Neural-network predictions for known or invented materials (not first-principles results):

With ML-r2SCAN, we obtain for trigonal GaNi7SbAs (P3m1) a lowest plasmon energy of 18.0 eV. Calculations on orthorhombic ordered Hf0.5Ti0.5Ta (Cmcm) with ML-r2SCAN yield a lowest plasmon energy of 18.0 eV. Calculations on orthorhombic Sc7AlAg2N4 (Cmcm) with ML-r2SCAN yield a lowest plasmon energy of 12.8 eV. Calculations on Y5Hg2Au (I4/mcm) with ML-r2SCAN yield a lowest plasmon energy of 11.8 eV. With ML-r2SCAN, we obtain for Hf12Ti2ZnCu2Bi2 (R3m) a lowest plasmon energy of 16.6 eV. Calculations on trigonal Mg6Pd2Sc (P-3m1) with ML-r2SCAN yield a lowest plasmon energy of 11.6 eV. With ML-r2SCAN, we obtain for orthorhombic MgGa2AsRh2 (Cmcm) a lowest plasmon energy of 17.0 eV. With ML-r2SCAN, we obtain for tetragonal Ca5ZrSi8Rh (P4/nmm) a lowest plasmon energy of 14.9 eV. With ML-r2SCAN, we obtain for monoclinic SeIr4Ga5 (C2) a lowest plasmon energy of 19.4 eV. With ML-r2SCAN, we obtain for cubic Hf4Ir2N (Fd-3m) a lowest plasmon energy of 16.4 eV. With ML-r2SCAN, we obtain for Nb12ZnGa2Rh2 (P-62m) a lowest plasmon energy of 19.2 eV. With ML-r2SCAN, we obtain for Ti6CrBi2 (P-62m) a lowest plasmon energy of 16.8 eV. Calculations on tetragonal TiRuRhSb (I-4m2) with ML-r2SCAN yield a lowest plasmon energy of 17.6 eV. Calculations on Ca2Zn4Cu2SiAs (Imm2) with ML-r2SCAN yield a lowest plasmon energy of 13.6 eV. Calculations on orthorhombic AlHf (Pnma) with ML-r2SCAN yield a lowest plasmon energy of 16.6 eV. Calculations on orthorhombic Ba3In4 (Immm) with ML-r2SCAN yield a lowest plasmon energy of 9.3 eV. Calculations on Fe3Pd4Sn (P4/mmm) with ML-r2SCAN yield a lowest plasmon energy of 13.5 eV. With ML-r2SCAN, we obtain for AcYCd8S8 (I212121) a lowest plasmon energy of 2.9 eV. With ML-r2SCAN, we obtain for monoclinic LaNb2O6 (C2/m) a lowest plasmon energy of 1.8 eV. With ML-r2SCAN, we obtain for tetragonal Y2AsSi2 (P4/mbm) a lowest plasmon energy of 16.1 eV. Calculations on ScHfNiZn (F-43m) with ML-r2SCAN yield a lowest plasmon energy of 14.1 eV. Calculations on orthorhombic ScRuGa (Pnma) with ML-r2SCAN yield a lowest plasmon energy of 15.8 eV. With ML-r2SCAN, we obtain for tetragonal Ba2Mg2Zn3Pt3 (P42/mmc) a lowest plasmon energy of 9.8 eV. Calculations on monoclinic Ni3SnSe2S2 (C2) with ML-r2SCAN yield a lowest plasmon energy of 18.7 eV. Calculations on Co3Si2 (P-6m2) with ML-r2SCAN yield a lowest plasmon energy of 21.0 eV. Calculations on orthorhombic Sn4GaBi3 (Pmmm) with ML-r2SCAN+rVV10 yield a lowest plasmon energy of 13.6 eV. With ML-r2SCAN, we obtain for tetragonal SmTiAg (I4/mmm) a lowest plasmon energy of 12.1 eV. With ML-r2SCAN, we obtain for orthorhombic CaY4Cu6Ge3Ir3 (Amm2) a lowest plasmon energy of 14.6 eV. Calculations on tetragonal SrAgSi3 (I4mm) with ML-r2SCAN yield a lowest plasmon energy of 14.1 eV. Calculations on Hf4Ir2Ba (Fd-3m) with ML-r2SCAN yield a lowest plasmon energy of 13.4 eV. With ML-r2SCAN, we obtain for orthorhombic La7Zn6Cu9Sn (Pnma) a lowest plasmon energy of 12.3 eV. Calculations on hexagonal Dy2GaCo9Cu2Sb6 (P63/mmc) with ML-r2SCAN yield a lowest plasmon energy of 17.2 eV.